{"compound": "rhombohedral Ca3Au2", "space_group": "R-3", "system": "Ca_i diffusion, path: the easiest", "method": "ML-r2SCAN on a learned potential's paths", "migration barrier [eV]": 0.24}
{"compound": "Sn3N4", "space_group": "Fd-3m", "system": "N migration by the vacancy mechanism, charge: 3, path: the easiest", "method": "ML-r2SCAN on a learned potential's paths", "migration barrier [eV]": 1.76}
{"compound": "tetragonal La2NiO4", "space_group": "I41/acd", "system": "oxygen diffusion via vacancies, ion charge: -2, path: the easiest", "method": "ML-r2SCAN+U on a learned potential's paths", "migration barrier [eV]": 0.54}
{"compound": "SrIr3B2", "space_group": "P6/mmm", "system": "Sr migration by the vacancy mechanism, path: the easiest", "method": "ML-r2SCAN on a learned potential's paths", "migration barrier [eV]": 1.64}
{"compound": "trigonal HfIn4C4", "space_group": "P-3m1", "system": "indium diffusion via vacancies, path: the easiest", "method": "ML-r2SCAN on a learned potential's paths", "migration barrier [eV]": 0.92}
{"compound": "orthorhombic Cd30FeSeO32", "space_group": "Pmmm", "system": "cadmium diffusion via vacancies, ion charge: 2, path: the easiest", "method": "ML-r2SCAN+U on a learned potential's paths", "migration barrier [eV]": 1.17}
{"compound": "hexagonal Ta2AlN", "space_group": "P63/mmc", "system": "aluminum diffusion via vacancies, path: the easiest", "method": "ML-r2SCAN on a learned potential's paths", "migration barrier [eV]": 0.68}
{"compound": "Lu9Ga9Co6Sn2Po2", "space_group": "Cmcm", "system": "Co migration by the interstitial mechanism, path: the easiest", "method": "ML-r2SCAN on a learned potential's paths", "migration barrier [eV]": 1.07}
{"compound": "Ba8SrCa3O12", "space_group": "P21/m", "system": "Ba migration by the vacancy mechanism, charge: 2, path: the easiest", "method": "ML-r2SCAN on a learned potential's paths", "migration barrier [eV]": 1.25}
{"compound": "monoclinic C10H6O6", "space_group": "C2/c", "system": "oxygen diffusion via vacancies, ion charge: -2, path: the easiest", "method": "ML-HSE06 on a learned potential's paths", "migration barrier [eV]": 0.94}
{"compound": "NaHfSe2", "space_group": "R-3m", "system": "Se migration by the interstitial mechanism, path: the easiest", "method": "ML-r2SCAN on a learned potential's paths", "migration barrier [eV]": 0.30}
{"compound": "rhombohedral Ti3Al4C6", "space_group": "R-3m", "system": "aluminum diffusion via vacancies, path: the easiest", "method": "ML-r2SCAN on a learned potential's paths", "migration barrier [eV]": 1.16}
{"compound": "hexagonal BaTiO3 (barium titanate)", "space_group": "P63/mmc", "system": "oxygen diffusion via vacancies, ion charge: -2, path: the easiest", "method": "ML-r2SCAN on a learned potential's paths", "migration barrier [eV]": 0.58}
{"compound": "LaY3Te6", "space_group": "P21/m", "system": "La migration by the vacancy mechanism, charge: 3, path: the easiest", "method": "ML-r2SCAN+rVV10 on a learned potential's paths", "migration barrier [eV]": 1.52}
{"compound": "hexagonal CaLaGa4", "space_group": "P6/mmm", "system": "Ca_i diffusion, path: the easiest", "method": "ML-r2SCAN on a learned potential's paths", "migration barrier [eV]": 0.68}
{"compound": "cubic LaY3O6", "space_group": "Ia-3", "system": "oxygen diffusion via vacancies, ion charge: -2, path: the easiest", "method": "ML-r2SCAN on a learned potential's paths", "migration barrier [eV]": 0.80}